Approximate values from a learned model for real and hypothetical materials (not first-principles results).

a Ti(0001)/CaCO3(10−14) (calcite structure) stack was studied in ML-r2SCAN+rVV10 with HSE06 band edges, where its electron Schottky barrier equals 2.3 eV.
Within ML-r2SCAN+rVV10 with HSE06 band edges, a Sb(0001)/BaO(001) (rock salt structure) stack is found to have an electron Schottky barrier of 2.2 eV.
Within ML-r2SCAN+rVV10 with HSE06 band edges, a Rh(111)/Zr-ended CaZrO3(010) (orthorhombic perovskite structure) stack is found to have an electron Schottky barrier of 2.7 eV.
Within ML-r2SCAN+rVV10 with HSE06 band edges, Pt(111) on YTaO4(010) (M′-fergusonite structure) is found to have an electron Schottky barrier of 1.9 eV.